ML estimates for materials that may not exist (not first-principles results).

Q: What does ML-r2SCAN meta-GGA give for ScCoIr2B2 in Cmmm?
A: The interband ε2 (1.5 eV) is 25.2.

Task: estimate the ML-r2SCAN meta-GGA result for Ga3 Zn1 in P4/mmm.
Answer: interband ε2 (1.5 eV) 37.6

Q: What does ML-r2SCAN meta-GGA give for LuNi3B2 in Cmmm?
A: The interband ε2 (1.5 eV) is 23.3.

Q: What does ML-r2SCAN meta-GGA give for LaZn2GaAl in P4/nmm?
A: The interband ε2 (1.5 eV) is 24.3.

Task: estimate the ML-r2SCAN meta-GGA result for Ga2 Ir2 Na1 in P4/nmm.
Answer: interband ε2 (1.5 eV) 25.9

Q: What does ML-r2SCAN meta-GGA give for Ca1 Cu4 Ir2 La4 Si10 Y1 in Amm2?
A: The interband ε2 (1.5 eV) is 20.7.

Q: What does ML-r2SCAN meta-GGA give for Ir2 Mg1 Nb1 in Fm-3m?
A: The interband ε2 (1.5 eV) is 17.7.

Q: What does ML-r2SCAN meta-GGA give for Ni4 Sc5 Zr1 in Cm?
A: The interband ε2 (1.5 eV) is 20.7.

Q: What does ML-r2SCAN meta-GGA give for Hf6 Mn1 Rh9 Ru4 Ti4 in P4/mmm?
A: The interband ε2 (1.5 eV) is 24.7.

Task: estimate the ML-r2SCAN meta-GGA result for Co2 Ge3 Ni1 in Pnma.
Answer: interband ε2 (1.5 eV) 24.6

Q: What does ML-r2SCAN meta-GGA give for Se2 Ti3 Zr2 in C2/m?
A: The interband ε2 (1.5 eV) is 26.8.

Task: estimate the ML-r2SCAN meta-GGA result for Zr4RhGe in I422.
Answer: interband ε2 (1.5 eV) 28.6

Q: What does ML-r2SCAN meta-GGA give for Ba1 Cu8 Pd4 in I4/mmm?
A: The interband ε2 (1.5 eV) is 18.3.

Task: estimate the ML-r2SCAN meta-GGA result for Mg2Rh3Ir in R-3m.
Answer: interband ε2 (1.5 eV) 39.7

Q: What does ML-r2SCAN meta-GGA give for Ru2NbNi in P4/mmm?
A: The interband ε2 (1.5 eV) is 40.5.

Task: estimate the ML-r2SCAN meta-GGA result for Ni1 Pd4 Pt2 Rh2 in P4/nmm.
Answer: interband ε2 (1.5 eV) 32.2

Task: estimate the ML-r2SCAN meta-GGA result for Al3 Mo1 in Pnma.
Answer: interband ε2 (1.5 eV) 16.8

Q: What does ML-r2SCAN meta-GGA give for ordered Ta0.8Nb0.2Mo in P4/mmm?
A: The interband ε2 (1.5 eV) is 21.3.

Q: What does ML-r2SCAN meta-GGA give for LaYPd2In4 in Amm2?
A: The interband ε2 (1.5 eV) is 25.7.

Task: estimate the ML-r2SCAN meta-GGA result for Ca6PtAg5 in Cmmm.
Answer: interband ε2 (1.5 eV) 10.8

Task: estimate the ML-r²SCAN+rVV10 result for S1 Se1 Te2 W2 in P2_1.
Answer: interband ε2 (1.5 eV) 5.74

Q: What does ML-r2SCAN meta-GGA give for Cr2 Hf1 Si2 in I4/mmm?
A: The interband ε2 (1.5 eV) is 22.5.

Q: What does ML-r2SCAN meta-GGA give for ordered Mg0.5Zn0.5Pd in P4/mmm?
A: The interband ε2 (1.5 eV) is 12.7.

Q: What does ML-r2SCAN meta-GGA give for Rh3 Sc2 Zn1 in P-3m1?
A: The interband ε2 (1.5 eV) is 23.9.